Li2FePd3 intermetallic (space group Cmmm, No. 65) | ML-r2SCAN meta-GGA | plasma frequency: 4.6 eV